Calculated results with some random noise added

approximate HSE06 predicts that a Zr–N defect pair (Zr_{Al}–N_{O}) in corundum (Al₂O₃) has a binding energy (> 0 is attractive) for N_{O}′ + Zr_{Al}× → (N_{O}–Zr_{Al})′ of -0.09 eV.
approximate HSE06 predicts that an O–C defect pair (O_{N}–C_{B}) in hexagonal BN has a binding energy (> 0 is attractive) for neutral pair from neutral constituents of 1.61 eV.
approximate HSE06 predicts that an O–Si defect pair (Oᵢ–Si_{Ga}) in ZnGaInO₄ in P2/m (ordered arrangement of the alloy atoms) has a binding energy (> 0 is attractive) for Si_{Ga}• + Oᵢ′′ → (Si_{Ga}–Oᵢ)′ of 1.4 eV.
approximate HSE06 predicts that Cd on In's site next to S on P's site in zinc-blende InP in F-43m has a binding energy (> 0 is attractive) for neutral pair from neutral constituents of 1.92 eV.
approximate HSE06 gives a Sn–S defect pair (Sn_{Zn}–S_{O}) in wurtzite ZnO in P6₃mc a (2+/0) transition level above the valence band of 2.44 eV.
approximate HSE06 predicts that a Sr–Ga defect pair (Sr_{Zr}–Ga_{Zr}) in monoclinic ZrO₂ has a binding energy (> 0 is attractive) for Ga_{Zr}′ + Sr_{Zr}′′ → (Ga_{Zr}–Sr_{Zr})′′′ of -0.07 eV.
approximate r2SCAN gives Al hopping between interstitial positions in zircon-type HfSiO₄ in I4₁/amd (q = +3) a ΔEm ([0 0 1] direction) of 0.12 eV.
approximate HSE06 gives Sr on Hf's site next to interstitial F in monoclinic HfO2 in P21/c (remark: Sr_Hf–F_i(0) can rearrange into a lower defect; the host may rearrange around Sr_Hf–F_i(0); Sr_Hf–F_i can rearrange into a lower defect; the host may rearrange around Sr_Hf(+2); F_i(+1) can rearrange into a lower defect; F_i can rearrange into a lower defect) a binding energy (> 0 is attractive) for Fermi level at the host's own trapped hole's level of 0.72 eV.